CeCsHgTe₃ (space group No. 63) by ML-r2SCAN+rVV10 → K0 21.1 GPa